Machine-learning estimates for possibly hypothetical materials:

Calculations on monoclinic Nd₂Si₂O₇ (C2/m, #12) with ML-r²SCAN yield a formation energy of -3.43 eV/atom.